Estimates, from a fitted model

# ML-estimated band gap [eV]; ML-estimated T_m [K]; ML-estimated Debye θ [K]; ML-estimated atomic volume Ω [Å³ per atom]; ML-estimated thermal conductivity λ [W/(m K)]
ErO6Sr2Ta is 4.60 2828 430 13.99 2.60
InSb2Se4Cl is 1.37 861 180 26.8 0.68
Sb2Se3O12 is 4.25 897 280 14.54 3.92
SC2Br2 is 2.73 434 150 23.5 1.58
KAlTe2 is 2.66 1122 170 32.5 1.21
LaTa2PO5 is 1.34 2102 390 14.19 2.42
Eu0.5Hg0.5Ho2S4 is 1.81 1711 240 23.4 1.13
CuSr(CO)4 is 2.76 1048 310 14.10 2.62
Cs2AgBi0.9Sb0.1Br6 is 2.14 820 140 36.2 0.349
In0.12Ga0.88As0.9P0.1 is 1.38 1302 330 23.0 6.9
RbSb0.67P0.33Se3 is 1.67 778 140 31.5 0.57
CsInO0.02S1.98 is 3.34 1178 170 32.1 1.01
CdPTe3 is 1.48 864 150 30.0 0.95
Cr0.67Se1.5S0.5 is 0.76 928 230 20.6 2.33
NiGeS is 0.47 1230 430 14.98 5.6
Hg0.95Pr0.05O is 2.24 943 150 16.24 1.43
Sr2In2Se3O2 is 2.29 1393 210 23.6 1.43
LiBr0.25Cl0.75 is 8.22 841 350 18.30 1.84
NbBi2AuS4Cl6 is 1.46 687 160 25.7 0.62
As0.85P0.15 is 0.37 789 240 22.0 5.9
RbFeV4O12 is 1.55 1162 360 14.86 2.27
orthorhombic Cd4SeBr6 [Imm2, orthorhombic] is 3.09 846 140 29.1 0.70
Rb27La2DyV2O15 is 1.25 927 160 30.1 0.90
ordered Al1.5Ga0.5S3 is 3.63 1381 370 21.0 1.95
RbSn2P3 is 1.31 938 240 28.3 2.50
CsNb3(FeO3)4 is 1.78 1556 390 13.02 1.88
monoclinic Mg3VO5F [P21/c, monoclinic] is 3.85 1675 600 11.20 4.14
Li1.56Cu0.44GeTe4 is 0.51 764 170 28.5 0.86
CoSnS3 is 1.11 1114 280 19.43 3.02
BaLiCl3 is 7.90 936 260 23.8 1.25
LaAs0.8742N0.0658 is 0.41 2092 260 28.4 2.10
EuCu1.7Ag0.3SnSe4 is 1.53 1086 200 24.8 0.85